Approximate values from a learned model for possibly hypothetical materials (not first-principles results):

crystal & functional & interface dipole [eV] \\
\hline
F$\bar{4}$3m BeTe(110) deposited on I$\bar{4}$2d CuInTe$_2$(110) & ML-r2SCAN+rVV10 & 0.08 \\
Fm$\bar{3}$m NaCl(110) deposited on R3c BiFeO$_3$(11$\bar{2}$0) & ML-r2SCAN+rVV10 & -0.68 \\
P2/c InNbO4(110) on Pnnm PtO2(100) & ML-r2SCAN+rVV10 & -1.28 \\
Pm$\bar{3}$m Sr$_3$SnO(110) deposited on P6$_3$/mmc CaIn$_2$P$_2$(0001) & ML-r2SCAN+rVV10 & -2.48 \\
P2$_1$/c LaTaO$_4$(001) deposited on Fd$\bar{3}$m C(110), fit 3 & ML-r2SCAN+rVV10 & -1.78 \\
R-3m CaCN2(01-12) on P-3m1 Ge2Sb2Te5(0001) & ML-r2SCAN+rVV10 & -0.11 \\
Pnnm NiSb$_2$(010) deposited on R$\bar{3}$ Zn$_2$SiO$_4$(11$\bar{2}$0) & ML-r2SCAN+rVV10 & -1.15 \\
Fm$\bar{3}$m BaF$_2$(110) deposited on R$\bar{3}$ ZnPtF$_6$(12$\bar{3}$2) & ML-r2SCAN+rVV10 & -1.46 \\
I-42d MgGeP2(001) on F-43m AlAs(100) & ML-r2SCAN+rVV10 & -0.81 \\
Im$\bar{3}$m Fe(110) deposited on P4$_2$/mnm CoF$_2$(100) & ML-r2SCAN+rVV10 & -0.71 \\
P6$_3$mc MgTe(11$\bar{2}$0) deposited on R$\bar{3}$m NaHoS$_2$(10$\bar{1}$4) & ML-r2SCAN+rVV10 & 1.28 \\
P21/c LaVO4(010) on Fm-3m Na2Se(111) & ML-r2SCAN+rVV10 & 0.77 \\